Machine-learning estimates:

## trigonal ZrS₂(0001)/TiO₂(101) [I4₁/amd]
ML-r2SCAN+rVV10 results
remark: this method failed a lab check
work of separation: 0.29 J/m²

## Ta₂TiFe₆Ir₃ [#123], (201) surface plane
ML-r²SCAN results
work function: 4.40 eV

## monoclinic Cu₂SiSe₃(010)/tetragonal AlInAs₂(100) [zincblende (110)]
ML-r2SCAN+rVV10 results
remark: this method failed a lab check
work of separation: 1.13 J/m²

## AcI₂Cl [#63]
ML-r2SCAN+rVV10 results
hole mass: 1.28 m_e